Approximate values from a learned model for possibly hypothetical materials:

ML-DFT (r2SCAN) run on hexagonal Ru (space group P6₃/mmc, no. 194), dilute solid solution of molybdenum finished: enthalpy of solution from the pure element = -0.24 eV
ML-DFT (r2SCAN) run on thallium in tantalum at 550 K finished: grain boundary segregation free energy = -0.53 eV
an ML model of a learned potential run on glassy SiO₂–Ta₂O₅ (98.5 mol% SiO₂, 1.5 mol% Ta₂O₅) finished: density ρ = 2.34 g/cm³
ML-r2SCAN+rVV10 run on orthorhombic Hf₂Sb₃Te (space group Pnnm, no. 58), (010) surface finished: E_vac − E_F = 4.52 eV
ML-DFT (r2SCAN) run on orthorhombic HfB₂O₅ (space group C222, no. 21) finished: shear modulus μ = 112 GPa
ML-hybrid DFT (HSE06) run on trigonal Cs₇Al₂Cd₁₅Br₄₃ (space group P31m, no. 157) finished: electronic contribution to the dielectric constant = 3.30
ML-r2SCAN+U run on monoclinic ZnNiAu₂O₆ (space group C2/c, no. 15) finished: shear modulus μ = 46.1 GPa
ML-DFT (r2SCAN) run on tetragonal Sc₄Mg₅Zr (space group P4/mmm, no. 123) finished: Drude plasma frequency = 2.93 eV